These calculated values have been blurred a little, so none is exact

Within approximate HSE06, a Ti-for-Hf substitution next to an Y-for-Hf substitution in ferroelectric orthorhombic HfO<sub>2</sub> (remark: the host may rearrange around Ti_Hf–Y_Hf(+1)) is found to have a trap level E<sub>t</sub> − E<sub>v</sub> (0/+) of 0.39 eV. Within approximate HSE06, a native C interstitial next to O in an interstitial position in 4H-SiC is found to have a trap level E<sub>t</sub> − E<sub>v</sub> (0/+) of 2.1 eV. An Al-for-Si substitution next to Cu in an interstitial position in alpha-quartz SiO<sub>2</sub> was studied in approximate HSE06 (remark: the host may rearrange around Al_Si–Cu_i(-2)), where its trap level E<sub>t</sub> − E<sub>v</sub> (2-/0) equals 6.61 eV. Within approximate HSE06, Si on Hf's site next to Si on Hf's site in HfZrO4 (space group Pc) (an ordered alloy) is found to have a trap level E<sub>t</sub> − E<sub>v</sub> (0/+) of 1.69 eV. Within approximate HSE06, a N-for-O substitution next to a Zn-for-Ga substitution in monoclinic Ga<sub>2</sub>O<sub>3</sub> (remark: the host may rearrange around N_O–Zn_Ga(+4)) is found to have a trap level E<sub>t</sub> − E<sub>v</sub> (3+/4+) of 1.07 eV. Within approximate HSE06, a Li-for-Al substitution in AlN is found to have a trap level E<sub>t</sub> − E<sub>v</sub> (0/+) of 0.86 eV. Within approximate HSE06, Ti on Al's site next to interstitial H in α-Al2O3 (space group R-3c) is found to have a trap level E<sub>t</sub> − E<sub>v</sub> (0/+) of 4.2 eV.